ML-r2SCAN+rVV10 gives I2 Sc2 Si1 (P-3m1, no. 164) an E_f of -1.16 eV/atom. ML-r2SCAN+rVV10 gives C6H18B10O2 (P-1) an E_f of -0.24 eV/atom. ML-DFT-r2SCAN gives Hf3 In15 Ir18 Na2 (P4/mmm, no. 123) an E_f of -0.37 eV/atom. ML-DFT-r2SCAN gives YCrMn (R-3m) an E_f of 0.04 eV/atom. ML-DFT-r2SCAN gives Na4Ga3Ge3HO12 (P4mm) an E_f of -1.88 eV/atom. ML-DFT-r2SCAN predicts that C7 Co7 Fe3 Ir28 (P3m1, no. 156) has an E_f of 0.05 eV/atom. ML-r2SCAN+U predicts that Ag2 Cu1 Ge1 O4 (C2/c, no. 15) has an E_f of -0.98 eV/atom. ML-r2SCAN+rVV10 predicts that C9H14N2O2S (P-1, no. 2) has an E_f of -0.22 eV/atom. ML-r2SCANh gives Al1 Li8 Rh7 Se16 (C2/m, no. 12) an E_f of -0.94 eV/atom. ML-DFT-r2SCAN gives Ba2 Mg1 N3 Sm1 (Pc, no. 7) an E_f of -0.94 eV/atom. ML-DFT-HSE06 gives C21H24O11 (P1, no. 1) an E_f of -0.40 eV/atom. ML-r2SCAN+U+rVV10 predicts that Ca2 O9 P3 (Cc, no. 9) has an E_f of -2.85 eV/atom.